Estimates for ideal, clean interfaces

crystal  functional  remark  ideal work of separation (W_sep) [J/m^2]
ScBO3(10-14) [R-3c]/TlBiS2(10-14) [R-3m] interface  ML-predicted r2SCAN+rVV10  -  0.53
Ag(100) [Fm-3m]/HfZrO4(001) [P-1] [baddeleyite (001)] interface  ML-predicted r2SCAN+rVV10  this method failed a lab check: work of separation  0.83
La2O3(110) [Ia-3]/RbAu(110) [Pm-3m] interface  ML-predicted r2SCAN+rVV10  -  0.91
Ti(0001) [P63/mmc]/WB2(0001) [P63/mmc] interface  ML-predicted r2SCAN+rVV10  -  7.68